Estimates, from a fitted model

Columns: ML-estimated band-gap energy [electron-volts]; ML-estimated coefficient of thermal conductivity [W/mK]; ML-estimated mean atomic volume [Å³]
Ga1.5Sb0.5Se0.3: 0.65 10.9 24.4
Li4Hf2Mn3N12 (R-3c, no. 167): 1.66 4.26 10.71
Mn0.15Al0.85N: 4.81 13.4 10.87
CdIr2Se4: 1.02 3.99 21.5
K0.25Li0.75GaTe2: 1.59 1.53 29.4
RhTe0.195S1.755: 0.62 4.40 16.59
Mg3Y2Sn6Sb6O33: 3.95 7.7 11.75
Cs4Bi2CuCl12: 2.06 0.423 31.7
Na0.92Li0.08MnPO4: 5.22 2.19 11.47
Ba2O0.08N0.92Br: 1.93 1.05 28.9
Ag2Ge2Pd3O8: 1.62 2.60 12.91
K3B2As3: 1.75 2.96 27.5
TaAl2Si2Te8: 0.85 1.01 30.2
BaAlRhO4: 2.32 2.57 14.52
SeAg2Sn: 0.54 7.4 21.7
HgAl2O4: 3.63 4.59 10.84